Values estimated by a neural network for materials that may not exist (not calculations)

| formula | symmetry | system | theory | remark | result |
|---|---|---|---|---|---|
| a-(SiO2)0.59(WO3)0.3(TiO2)0.11 | - | - | ML-r2SCAN+rVV10 | a learned potential made the glass | Young's modulus 48 GPa |
| Tl2HfS3 | P21/m | (001) surface | ML-r2SCAN+rVV10 | - | ionization energy 4.5 eV |
| tetragonal SnMg2SiAs4 | No. 82 | gallium at the tin position | ML-HSE | further charges may be stable | transition level above valence band (0/-1) 0.1 eV |
| Sr3Ga11 | Immm | - | ML-r²SCAN | - | predicted band gap 0.0 eV |
| (111)-oriented L12 Rh3Sc surface | - | - | ML-RPBE | - | adsorption energy of N by RPBE -0.6 eV |
| a-Sb27S73 | - | - | ML-HSE | a learned potential made the glass | predicted gap without tail states 1.9 eV |
| Ge3Si13 | P1 | Hg on Ge's site | an ML model of the study of a defect (r2SCAN, against HSE06's band edges) | further charges may be stable | defect's formation energy in mid-gap, under the growth that favours it 2.3 eV |
| a-HfSiO4 covered by largely disordered HfIr, with 2 interfacial O atoms per nm² | - | - | ML-r²SCAN | a learned potential made the glass | unrelaxed work of separation 3.0 J/m² |
| rhombohedral calcium ruthenium cobalt silicide (Ca2RuCoSi2) | No. 160 | - | ML-r²SCAN | - | formation energy -0.5 eV/atom |
| tetragonal Al2GeSb2 | No. 111 | palladium at an interstitial site | an ML model of the study of a defect (r2SCAN, against HSE06's band edges) | further charges may be stable | defect's formation energy in mid-gap, under the growth that favours it 1.5 eV |
| monoclinic vanadium copper phosphide (VCu3P2) | No. 12 | - | ML-HSE | - | predicted band gap 0.0 eV |
| monoclinic Zn2HgSO6 | No. 15 | mercury vacancy diffusion, ion charge: 2, path: the easiest | ML-HSE06 on a learned potential's paths | - | migration barrier 1.0 eV |
| triclinic Cu4YNa3Te3Se2 | No. 2 | tellurium-on-copper antisite defect | ML-r2SCAN with HSE06 band edges | further charges may be stable | transition level above valence band (+1/0) 0.4 eV |
| monoclinic AcSeCl | No. 14 | - | ML-r2SCAN+rVV10 | - | hole mass 1.1 m_e |
| BaSnO3/PbHfxSn1−xO3 (x = 0.75) interface, pseudomorphic on Ca0.5Pb0.5Hf0.25Sn0.75O3(001) | - | - | an ML model of a dielectric-dependent hybrid + spin-orbit coupling | this method failed a lab check | hole barrier from the first layer into the second -1.4 eV |
| orthorhombic Ra-Cu-In-Ga compound RaCuInGa3 | No. 31 | - | ML-r2SCAN+rVV10 | - | shear modulus 30 GPa |
| tetragonal holmium palladium germanide (HoPd2Ge2) | No. 139 | - | ML-r2SCAN+rVV10 | - | bulk modulus 132 GPa |
| Cs2Ba | P63/mmc | - | ML-r2SCAN+rVV10 | - | formation energy 0.0 eV/atom |
| monoclinic calcium aluminum silicide (Ca3Al2Si4) | No. 12 | (010) slab | an ML model of the study of adsorption in HSE06+D4 (starting from r2SCAN's structures) | - | adsorption energy of H by HSE06+D4 -0.6 eV |
| hexagonal Sn3Al12La3SrGe9 | No. 194 | - | ML-r²SCAN | - | bulk modulus 67 GPa |
| bilayer ThTeSe4 | - | - | ML-r2SCAN+rVV10 | this method failed a lab check | work of separation 0.27 J/m² |
| CaZrV2O8 | C2/m | (111) surface, from the bulk band edges | ML-HSE | - | ionization energy 8.6 eV |
| AgAuSn2 | P42/mbc | - | ML-r²SCAN | - | plasma frequency 7.1 eV |
| CoAl(110)/Ca-terminated orthorhombic perovskite-type CaSnO3(010) interface | - | - | ML-r2SCAN+rVV10 | this method failed a lab check | work of separation 1.1 J/m² |